Estimated by a model fitted to DFT

surrogate r2SCAN+rVV10 run on film of orthorhombic ScAlN2(110) [wurtzite (10-10)] on tetragonal MgSiAs2(110) finished: ideal work of separation = 1.31 J m⁻²
surrogate r2SCAN+rVV10 run on film of AlB2-type YSi2(11-20) on monoclinic BiSe2(10-1) (remark: this method failed a lab check: work of separation) finished: ideal work of separation = 1.07 J m⁻²
surrogate r2SCAN+rVV10 run on film of cubic BaF2(110) on cubic ScPtSb(110) finished: ideal work of separation = 1.1 J m⁻²
surrogate r2SCAN+rVV10 run on film of hexagonal Hf2S(0001) on rhombohedral MoB2(10-14) finished: ideal work of separation = 4.27 J m⁻²
surrogate r2SCAN+rVV10 run on Fm-3m K2Pt(110) on I-42d CuInTe2(110) finished: ideal work of separation = 0.92 J m⁻²
surrogate r2SCAN+rVV10 run on film of CsCl-type TbZn(111) on hexagonal Zn(0001) finished: ideal work of separation = 2.11 J m⁻²
surrogate r2SCAN+rVV10 run on P4/nmm Ba2OTe(001) on R-3m AgScO2(01-12) finished: ideal work of separation = 0.5 J m⁻²
surrogate r2SCAN+rVV10 run on film of cubic La2O3(110) on cubic Li2S(110) finished: ideal work of separation = 1.14 J m⁻²
surrogate r2SCAN+rVV10 run on Cmc21 Gd3GaO6(110) on Fm-3m LiCl(100) finished: ideal work of separation = 0.74 J m⁻²
surrogate r2SCAN+rVV10 run on Ba(110)/KTaO3(110) interface (remark: this method failed a lab check: a work of adhesion's change between two substrates) finished: ideal work of separation = 1.25 J m⁻²
surrogate r2SCAN+rVV10 run on Hf(0001) on Sr2TiO4(001) (K2NiF4 structure) (remark: this method failed a lab check: a work of adhesion's change between two substrates) finished: ideal work of separation = 1.67 J m⁻²
surrogate r2SCAN+rVV10 run on P6/mmm NbAu2(10-10) on Pna21 ZnCl2(100) (remark: this method failed a lab check: work of separation) finished: ideal work of separation = 1.71 J m⁻²
surrogate r2SCAN+rVV10 run on Tl(0001) on Nb2C(01−12) (anti-CdI2 structure) (remark: this method has passed no lab check, and failed one on pairs that react) finished: ideal work of separation = 1.92 J m⁻²
surrogate r2SCAN+rVV10 run on film of cubic TbHg(110) on tetragonal Si3Ge(110) [diamond structure (100)] (remark: this method failed a lab check: work of separation) finished: ideal work of separation = 2.31 J m⁻²
surrogate r2SCAN+rVV10 run on Cu(001)/NbO(110) interface (remark: this method has passed no lab check, and failed one on pairs that react) finished: ideal work of separation = 2.61 J m⁻²
surrogate r2SCAN+rVV10 run on film of cubic LaZn(100) on cubic V3Ge(100) finished: ideal work of separation = 2.95 J m⁻²